Estimates for ideal, clean interfaces

With surrogate r2SCAN+rVV10, we obtain for AuSn4(001) grown on Ni2B(101) a work of interfacial separation of 2.48 J/m^2.

Calculations on Ca2SiO4(100) grown on SrY2O4(001) with surrogate r2SCAN+rVV10 yield a work of interfacial separation of 1.24 J/m^2.

Calculations on TiAl(001) grown on ZnAl2O4(110) with surrogate r2SCAN+rVV10 (remark: this method failed a lab check: work of separation) yield a work of interfacial separation of 3.04 J/m^2.

With surrogate r2SCAN+rVV10, we obtain for Fd-3m YRh2(111) on F-43m ZnS(110) (remark: this method failed a lab check: work of separation) a work of interfacial separation of 1.95 J/m^2.

With surrogate r2SCAN+rVV10, we obtain for CaNb2O6(100) grown on SrBiO3(011) a work of interfacial separation of 1.37 J/m^2.

Calculations on Lu2Si2O7(110) grown on CuInSe2(101) with surrogate r2SCAN+rVV10 yield a work of interfacial separation of 0.4 J/m^2.

Calculations on Nb(100) grown on ZrAl3(001) with surrogate r2SCAN+rVV10 yield a work of interfacial separation of 3.83 J/m^2.

Calculations on V(110) deposited on Ta-terminated ε-TaN-structured TaN(0001) with surrogate r2SCAN+rVV10 (remark: this method has passed no lab check, and failed one on pairs that react) yield a work of separation (WoS) of 5.52 J/m^2.

Calculations on Cu3NbSe4(110) grown on ScF3(110) with surrogate r2SCAN+rVV10 yield a work of interfacial separation of 0.56 J/m^2.

With surrogate r2SCAN+rVV10, we obtain for V3Sn(100) grown on WC(11-20) a work of interfacial separation of 5.4 J/m^2.

Calculations on Ba3SnO(110) grown on TbNiSb(110) with surrogate r2SCAN+rVV10 (remark: this method failed a lab check: work of separation) yield a work of interfacial separation of 1.13 J/m^2.

With surrogate r2SCAN+rVV10, we obtain for WSi2(001) grown on TaNi2(112) a work of interfacial separation of 5.21 J/m^2.

Calculations on Zr(0001) deposited on Sn-terminated SrSnO3(010) with surrogate r2SCAN+rVV10 (remark: this method failed a lab check: a work of adhesion's change between two substrates) yield a work of separation (WoS) of 5.32 J/m^2.

With surrogate r2SCAN+rVV10, we obtain for Ce(111) deposited on LaOBr(001) (remark: this method failed a lab check: a work of adhesion's change between two substrates) a work of separation (WoS) of 0.67 J/m^2.

With surrogate r2SCAN+rVV10, we obtain for Ca3GeO(121) grown on AlF3(10-14) a work of interfacial separation of 1.08 J/m^2.

With surrogate r2SCAN+rVV10, we obtain for P63/mmc Lu(10-10) on I-4 InPS4(100) (remark: this method failed a lab check: work of separation) a work of interfacial separation of 3.23 J/m^2.